Surrogate-model predictions for real and hypothetical materials (not first-principles results):

ML-DFT (r2SCAN) gives a film of crystalline YIr on amorphous HfO2, with 2 O/nm² at the interface (remark: a learned potential made the glass) a unrelaxed work of separation of 3.97 J/m².
ML-DFT (r2SCAN) gives a film of crystalline ScVN2 on amorphous Al2O3, with 2 O/nm² at the interface (remark: a learned potential made the glass) a unrelaxed work of separation of 2.82 J/m².